Task: estimate the ML-r²SCAN result for ZrSrNaPO6 (F-43m).
Answer: volume 11 Å³ per atom

Q: What does ML-r²SCAN+rVV10 with HSE06 band edges give for the KLaTe2(01-12)/ZnPdF6(01-12) heterojunction?
A: The conduction offset (film less substrate) is 1.3 eV.